formula, space group, system, method, remark, result
Rh2Ir2MoFe2O14, P-31c, -, ML-r2SCAN+U, -, estimated E_gap 0.0 eV
Cu4Y8SrRa3O20, Pm, -, ML-DFT-r2SCAN, -, hole mass 7 m_0
LiAsSe2, Cc, "neutral Se vacancy, Se-rich", ML-DFT-r2SCAN, -, formation energy E_f 1.1 eV
Ti-Al-Hf-O glass (cation ratio Ti:Al:Hf = 42:41:17), -, -, ML-r2SCAN+rVV10, a learned potential made the glass, E-modulus 144 GPa
HfSiO4(100) [I4_1/amd] with an Ag2ZnSiS4(010) [Pc] overlayer, -, -, ML-r2SCAN+rVV10 with HSE06 band edges, -, ΔEv (Ag2ZnSiS4 relative to HfSiO4) 3.0 eV
Si-Al-La-O glass (cation ratio Si:Al:La = 56:33:11), -, -, an ML model of a learned potential, -, mass density 2.9 g/cm³
Cu5Pt6Ta, Cmmm, -, ML-DFT-r2SCAN, -, estimated E_gap 0.0 eV
K(110) on Ti-ended PbTiO3(100) (tetragonal perovskite structure), -, -, ML-r2SCAN+rVV10 with HSE06 band edges, -, electron Schottky barrier 0.1 eV